Estimated by a model fitted to DFT

zinc-blende GaP [F-43m], Zn on Ga's site next to Zn on Ga's site by ML-estimated hybrid DFT (HSE06) => binding energy (positive if they attract) (between neutral defects) 0.04 eV